| compound | theory | remark | electron barrier [eV] |
|---|---|---|---|
| amorphous Ti0.7Ga0.3O1.85 deposited on monolayer MoS2 | ML-r2SCAN with hybrid band edges | a learned potential made the glass; this method failed a lab check | 0.73 |
| amorphous Nb2O5 deposited on monolayer MoTe2 | ML-r2SCAN with hybrid band edges | a learned potential made the glass; this method failed a lab check | -0.29 |